Q: What does ML-r²SCAN give for the Sr-Pt-Cu compound SrPtCu (space group Pnma)?
A: The N(E$_{F}$) is 0.309 per eV per atom.

Task: estimate the ML-r²SCAN result for the Ca-La-Ir compound CaLa$_{2}$Ir$_{9}$ (space group R$\bar{3}$m).
Answer: N(E$_{F}$) 0.88 per eV per atom

Q: What does ML-r²SCAN+rVV10 give for La$_{3}$AuO (lanthanum gold oxide) (space group P$\bar{1}$)?
A: The N(E$_{F}$) is 0.72 per eV per atom.

Q: What does ML-r²SCAN give for SnGa2Al2 (space group R-3m)?
A: The N(E$_{F}$) is 0.376 per eV per atom.